Estimates, from a fitted model

Columns: ML-estimated enthalpy of formation ΔH_f [eV/atom]; ML-estimated Debye temperature [K]; ML-estimated thermal conductivity [W m⁻¹ K⁻¹]; ML-estimated volume per atom [Å³]
Ba5Au3 -0.60 110 0.71 38.5
RbHoF4 (P-6) -3.98 280 2.10 16.25
GaBMo -0.36 560 27.3 11.91
La3GdO4F4 -4.19 380 3.23 15.32
Ge4Li17 -0.33 410 3.23 16.09
Co1.8Rh1.2O4 -1.19 410 6.5 10.52
Nb0.0276Ta0.8924Ga2O4 -2.40 340 2.57 13.71
NdHO2 -2.81 360 3.06 12.18